ML-DFT-r2SCAN predicts that CaSi on InGaAs2(110) has an interfacial energy of -0.54 J/m^2. ML-DFT-r2SCAN gives ScCu2Ga on InGaP2(110) an interfacial energy of -0.11 J/m^2. ML-DFT-HSE06 gives a-Ga22S73Si5 (remark: a learned potential made the glass) an estimated E_gap (excl. tail states) of 2.56 eV. ML-DFT-PBEsol predicts that TlPb2 (P-3m1, No. 164) has an estimated E_g of 0.00 eV. ML-DFT-r2SCAN gives the (111) surface of Sc3Ag2C (Cmmm) a WF of 3.26 eV. ML-r2SCAN+rVV10 with HSE06 band edges gives the NiAl(110)/WSi2N4 monolayer contact (remark: this method failed a lab check) an E_c − E_F at the interface of 1.64 eV. ML-r2SCAN+rVV10 gives RaAc11Bi2Sb2Se4S4 (P4/mmm) a bulk modulus of 61 GPa. ML-r2SCAN+rVV10 gives the W3TcSi8 (421) surface (P4/mmm, No. 123) a surface energy per unit area of 2.70 J/m^2.